Estimates, from a fitted model

For each compound: ML-estimated band-gap energy [eV]; ML-estimated high-frequency dielectric constant
RbLa0.02Sc0.98S2 = 3.21 5.0
SmV2NdO8 = 3.51 4.0
CaNd2O10Ti3 (C222) = 3.33 4.9
Ti2SiO4 = 0.94 5.1
LaSI = 3.53 5.3
O24Sb13Tl9 = 2.35 5.4
CsGdSnSe4 = 2.08 5.7
BaCu2Ge0.51Sn0.49S4 = 2.20 6.0